Surrogate-model predictions for possibly hypothetical materials:

orthorhombic As$_{3}$BaCa$_{2}$GeSbSn$_{2}$ in Fmm2 / ML-r2SCAN+rVV10 / predicted band gap with spin-orbit coupling: 0.0 eV